Values estimated by a neural network

We ran ML-DFT-r2SCAN on amorphous Hf0.57Zr0.22Lu0.21O1.9 (remark: a learned potential made the glass) and found that its static dielectric constant is 19.3.
We ran ML-DFT-r2SCAN on amorphous Hf81Mg13Nb6 oxide (remark: a learned potential made the glass) and found that its static dielectric constant is 19.1.
When amorphous Si69Hf24Ba7 oxide is calculated with ML-DFT-r2SCAN (remark: a learned potential made the glass), the static dielectric constant is 6.79.
When amorphous hafnium lutetium tantalum oxynitride (Lu/(Hf+Lu+Ta) = 0.41, Ta/(Hf+Lu+Ta) = 0.06, N/(N+O) = 0.5) is calculated with ML-DFT-r2SCAN (remark: a learned potential made the glass), the static dielectric constant is 21.9.
When amorphous silicon hafnium boron oxynitride (Hf/(Si+Hf+B) = 0.31, B/(Si+Hf+B) = 0.28, N/(N+O) = 0.3) is calculated with ML-DFT-r2SCAN (remark: a learned potential made the glass), the static dielectric constant is 8.9.
When amorphous Lu60Zn28Ge12 oxide is calculated with ML-DFT-r2SCAN (remark: a learned potential made the glass), the static dielectric constant is 14.4.
When amorphous Ge0.24Te0.23S0.53 is calculated with ML-DFT-r2SCAN (remark: a learned potential made the glass), the static dielectric constant is 9.1.
We ran ML-DFT-r2SCAN on amorphous Zn0.55Zr0.45O1.45 (remark: a learned potential made the glass) and found that its static dielectric constant is 19.1.
We ran ML-DFT-r2SCAN on amorphous Si55Al23Y22 oxynitride with 20% N (remark: a learned potential made the glass) and found that its static dielectric constant is 8.9.
When amorphous B0.94Si0.06O1.53 is calculated with ML-DFT-r2SCAN (remark: a learned potential made the glass), the static dielectric constant is 3.64.
When amorphous Zn0.55In0.31Sn0.14Ox is calculated with ML-DFT-r2SCAN (remark: a learned potential made the glass), the static dielectric constant is 14.7.
We ran ML-DFT-r2SCAN on amorphous As39Ge17Se44 (remark: a learned potential made the glass) and found that its static dielectric constant is 11.3.